Estimates, from a fitted model

Columns: ML-estimated fundamental gap [eV]; ML-estimated enthalpy of formation [eV per atom]; ML-estimated highest phonon frequency [cm⁻¹]; ML-estimated volume per atom [Å^3]
Cr2MnSr2Se6O 0.96 -1.4 462 22.4
La2Zr0.2Ti0.8O5 4.06 -3.7 805 15.37
Er4La2O9 5.22 -3.9 609 15.37
BaZnSeO 3.33 -2.0 573 21.6
CuAl0.79Ga0.21Te2 [I-42d] 1.79 -0.43 323 27.0
Al2O7Se2 5.40 -2.0 935 12.72
Ta1.95Zr0.05Tl4Te11 0.48 -0.30 216 32.6
AlH0.9Ti0.1O2 4.45 -2.6 2086 8.08
PrAsSe4 1.41 -1.0 281 26.9
HfCa4P4 1.19 -1.3 369 24.0
BaZrS1.36Se1.64 1.46 -2.0 355 26.5
InAgTe2.5 0.76 -0.27 169 31.0
LaRh0.8Fe0.2O3 1.09 -2.5 660 12.39
ZrRb2Br2F4 4.77 -3.1 536 23.7
Cd0.1Ga0.95Sb0.9Te0.05 0.70 -0.21 233 28.6
CdK2GeS4 3.26 -1.0 399 25.1